ML estimates for known or invented materials (not first-principles results):

crystal, symmetry, system, functional, remark, result
amorphous As82Al18 oxide, -, -, ML-DFT (r2SCAN), a learned potential made the glass, energy of formation (E_form) -2.1 eV atom⁻¹
W3NiGe2, P4/mmm, (001) surface plane, an ML model of the study of adsorption in HSE06+D4 (starting from r2SCAN+rVV10's structures), -, ΔE_H* (HSE06+D4) -0.6 eV
non-crystalline ZnO-SnO2-SiO2 (molar ratio 70:21:9), -, -, ML-r2SCAN+rVV10, a learned potential made the glass, formation energy relative to the pure elements -1.8 eV atom⁻¹
Sr2NbWN5, Cmc2_1, (010) surface plane, ML-r2SCAN+rVV10, -, surface energy 1.1 J m-2
Nb4CN3, P-6m2, (10-10) surface plane, ML-DFT (r2SCAN), -, surface energy 2.8 J m-2
ZrTe2(0001)/SrTiO3(110) stack, -, -, ML-r2SCAN+rVV10, this method failed a lab check, separation work 0.3 J m-2
Mg16Sc9Be8Cu9, P1, -, ML-DFT (r2SCAN), -, B0 64 GPa
Pd8ZnSi2, R-3m, -, ML-DFT (r2SCAN), -, bare plasma frequency ωpl 4.8 eV
Sr2GaNbO6, Fm-3m, -, ML-DFT (r2SCAN), without LO-TO splitting, top zone-centre optical mode 855 cm⁻¹
Y3AgGa, Cmcm, (001) surface plane, ML-r2SCAN+rVV10, -, E_vac − EF 3.4 eV
YPtAl3, I4mm, -, ML-DFT (r2SCAN), -, rigidity modulus 45 GPa
non-crystalline Si0.74La0.26O1.31N0.37, -, -, ML-hybrid DFT (HSE06), a learned potential made the glass, estimated bandgap with tail states 4.6 eV